Estimates for ideal, clean interfaces

Crystal & Theory & Remark & Ideal work of separation [J m⁻²] \\
\hline
Li(110) on a TiB(101) substrate & ML-predicted r²SCAN+rVV10 & this method has passed no lab check, and failed one on pairs that react & 2.5 \\
SrF2(111) (Fm-3m)/SnS(100) (Pnma) junction & ML-predicted r²SCAN+rVV10 & - & 0.3 \\
CrO2(100) (P42/mnm)/NbO(100) (Pm-3m) junction & ML-predicted r²SCAN+rVV10 & - & 3.7 \\
LaOF(100) (P4/nmm)/ZrO2(110) (Fm-3m) junction & ML-predicted r²SCAN+rVV10 & - & 1.4 \\
AlAs(100) (F-43m)/K2Te(110) (Fm-3m) junction & ML-predicted r²SCAN+rVV10 & - & 0.9 \\
MgAu(100) (Pm-3m)/LiPd(10-10) (P-6m2) junction & ML-predicted r²SCAN+rVV10 & - & 2.8 \\
PtSe2(0001) (P-3m1)/Th(111) (Fm-3m) junction & ML-predicted r²SCAN+rVV10 & - & 2.3 \\
CoAl(111) (Pm-3m)/YCuS2(001) (Pnma) junction & ML-predicted r²SCAN+rVV10 & this method failed a lab check: work of separation & 1.6 \\
CuTe(001) (Pmmn)/PbSe(100) (Fm-3m) junction & ML-predicted r²SCAN+rVV10 & this method failed a lab check: work of separation & 0.3 \\
I4/mmm Gd2BiO2(001) on Fm-3m Co2FeAl(110) & ML-predicted r²SCAN+rVV10 & - & 2.8 \\
P6/mmm YSi2(11-20) on Pbam Ru5Si3(010) & ML-predicted r²SCAN+rVV10 & - & 3.4 \\
P42/mnm MgH2(100) on I4/mmm Ca4As2O(001) & ML-predicted r²SCAN+rVV10 & - & 0.8 \\